Estimates, from a fitted model

For each compound: ML-estimated volume per atom [Å³]; ML-estimated Debye characteristic temperature [kelvin]
La$_2$Se$_5$O$_{13}$, 15.29, 270
NdCrBO$_6$, 12.51, 410
CoHfMoSe$_6$, 21.5, 200
Sr$_4$Ca$_4$Tl$_3$Cu$_6$O$_{19}$, 13.09, 370
NaBa$_2$IrO$_6$, 14.40, 320
Sr$_2$Mn$_3$As$_4$H$_2$O$_{16}$, 12.68, 380
SrH$_5$SC$_3$N$_6$, 11.45, 320
TbSb$_3$, 27.0, 200